Calculated results with some random noise added

Compound & System & Theory & Binding energy in the neutral charge state [eV] \\
\hline
monoclinic HfO2 & Ti substituting for Hf next to the Zr-on-Hf substitution & approximate HSE06 & 0.32 \\